Predictions of a model fitted to DFT for real and hypothetical materials.

Formula  Symmetry  Case  Theory  Result
Ba14Ta3Sn14Ge8  P1  -  ML-r²SCAN  single-crystal elastic constant C13 20 GPa
CuBSeS  Cc  (010) surface  ML-r²SCAN  scalar surface stress ½ Tr f (positive if tensile) 1.1 N/m